Machine-learning estimates, not calculations

1. Sc2C(0001) with a PtCoO2(11-20) overlayer: ML-estimated r2SCAN+rVV10 ideal work of separation (W_sep) 4.32 J/m^2
2. P6222 NbSi2(0001) on Cmcm CaAg(010): ML-estimated r2SCAN+rVV10 ideal work of separation (W_sep) 1.81 J/m^2
3. Ag2F(01-11) with a Pd2Ge(11-21) overlayer: ML-estimated r2SCAN+rVV10 ideal work of separation (W_sep) 1.66 J/m^2
4. Ba(110) bonded to orthorhombic perovskite-type NaTaO3(001): ML-estimated r2SCAN+rVV10 (remark: this method failed a lab check: a work of adhesion's change between two substrates) separation work 1.22 J/m^2